# A fitted model's guesses for materials that may not exist (not simulated directly)

When Ca0.5Sr0.5ZrO3/KNbO3, pseudomorphic on K0.5Ag0.5Ta0.75Sb0.25O3(001) is calculated with an ML model of a dielectric-dependent hybrid with spin–orbit coupling (remark: this method failed a lab check), the valence band discontinuity ΔE_v (positive if higher in Sr0.5Ca0.5ZrO3) is -0.5 eV.
When the (112) surface of Mg5Rh4Cu (P4/mmm) is calculated with ML-r²SCAN, the surface formation energy is 1.6 J/m².
When BaLi8Ca3Ag2Sb6 (P-3m1) is calculated with ML-r²SCAN+rVV10, the hole effective mass is 0.26 m0.
When Hf10Si9TeO40 (P-1) is calculated with ML-r²SCAN, the formation energy is -3.3 eV/atom.
We ran ML-r²SCAN+rVV10 on glassy Te0.58Ti0.25Nb0.17O2.085 (remark: a learned potential made the glass) and found that its energy of formation ΔE_f is -1.9 eV/atom.
When hexagonal Zn(0001) grown on cubic BaSnO3(110) is calculated with ML-r²SCAN+rVV10 (remark: this method failed a lab check), the separation work is 1.0 J/m².
When the (100) surface of TaV4N4 (C2/m) is calculated with an ML model of the study of adsorption in HSE06 (starting from r²SCAN's structures), the adsorption energy E_ads of H at the HSE06 level is -0.7 eV.
When crystalline NbYC2 on an a-HfO2 substrate, with 4.5 O/nm² at the interface is calculated with ML-r²SCAN (remark: a learned potential made the glass; this method failed a lab check), the effective gate work function φ_m,eff is 3.5 eV.
When the (10-10) surface of YAu4Al6 (P-6m2) is calculated with ML-r²SCAN, the surface formation energy is 1.2 J/m².
When glassy Ge49Se42Te9 is calculated with ML-r²SCAN with HSE06's shift (remark: a learned potential made the glass; this method failed a lab check), the estimated E_g (Tauc) is 0.7 eV.
When BeSrMgSb2 (Cmc2_1) (300 K) is calculated with ML-r²SCAN+rVV10, the lattice thermal conductivity without isotope scattering is 3 W/mK.
We ran ML-r²SCAN on the (010) surface of Si3Ag20Ge9 (Pbcn) and found that its work function Φ is 4.5 eV.